Approximate values: calculated results with some random noise added.

With the approximate r²SCAN+rVV10 with HSE06 band edges functional, the electron barrier from the lower sheet into the upper for In2Se3-oct on GeH (remark: unreliable, as it has next to no gap) works out to about -1.70 eV.
The predicted binding energy (positive if they attract) (between neutral defects) for the (N_i–C_Ga) defect complex in GaN, using approximate HSE, is 4.43 eV.
The predicted top of the highest hop in which the guest moves for the W–vacancy pair moving on the Sn sublattice in rutile SnO2 (#136, -2 charge state), using approximate HSE, is 3.9 eV.
For the binding energy (positive if they attract) (between neutral defects) for the (Sn_Ga–N_As) defect complex in GaAs, the approximate HSE value is about 0.8 eV.
Note that the approximate HSE06 with spin–orbit coupling hole barrier from the first layer into the second for Zn0.375Cd0.625S0.1875Se0.8125/GaAs0.0625P0.3125Sb0.625 on InP(110) is -1.3 eV.
Note that the approximate r²SCAN+rVV10 with HSE06 band edges conduction offset (film less substrate) for tetragonal Bi2O2Se (103) on cubic CuBr (110) is -1.72 eV.
The approximate HSE number for the metastable transition level above valence band (0/-1) of the (O_N–N_O) defect complex in sinoite (Si2N2O) is 5.88 eV.
Going by approximate HSE, the transition level below conduction band (+1/0) for the (Mo_In–C_O) defect complex in bixbyite In2O3 (#206) (remark: a level of C_O–Mo_In may be missing; at or just beyond a band edge in HSE06) should be about -0.2 eV.
When substitutional Se on Si site 1 (1 Ge and 3 Si neighbors) in layer 5 of the a-Ti0.33(Si,Ge)0.67/Si0.5Ge0.5 interface (sample 4) is treated with approximate r²SCAN (VASP, unrelaxed, k points: 4), the shift of the electron barrier is about -0.46 eV.
Within approximate r²SCAN, the partition energy (inside GaAs less inside Ge) for interstitial O at the GaAs/Ge(110) interface (sheet concentration of 1.46×10¹⁴ atoms/cm²) comes to 0.42 eV.
Note on Ru hopping between interstitial positions in zinc-blende BN (#216, +1 charge state, unpaired electrons: 1): migration barrier (in all three dimensions) with approximate r²SCAN is 2.3 eV.
For the cubic MgAg (110)/tetragonal Cu2HgGeS4 (001) interface (remark: this method failed a lab check: a barrier's change between two metals on one substrate), the electron barrier at the approximate r²SCAN+rVV10 with HSE06 band edges level of theory is 0.03 eV.
With approximate PBE0, the binding energy (positive if they attract) (Ga_Sn(-1) + H_i(+1) → Ga_Sn–H_i(0)) for Ga on Sn's site next to interstitial H in rutile SnO2 (P42/mnm) is about 1.14 eV.
